Learned estimates of DFT results for materials that may not exist

ML-r²SCAN+rVV10 run on Ti2VS6 (C2/m) finished: bulk modulus under hydrostatic loading = 29 GPa